# Approximate values from a learned model for known or invented materials (not simulated directly)

Fm-3m LuN(100) on Fm-3m BaTe(100) was studied in ML-r2SCAN+rVV10 with HSE06 band edges, where its barrier height for holes going from the film to the substrate equals 0.7 eV. Within ML-r2SCAN+rVV10 with HSE06 band edges, BaTiO3(100) [P4mm] with a Xe(111) [Fm-3m] overlayer, fit 2 is found to have a barrier height for holes going from the film to the substrate of -0.9 eV. Bi2Te2S(0001) [R-3m] with a MgAl2C2(0001) [P-3m1] overlayer was studied in ML-r2SCAN+rVV10 with HSE06 band edges, where its barrier height for holes going from the film to the substrate equals 1.0 eV. Bi2Te3(0001) [R-3m] with a MgI2(0001) [P-3m1] overlayer was studied in ML-r2SCAN+rVV10 with HSE06 band edges, where its barrier height for holes going from the film to the substrate equals -1.4 eV.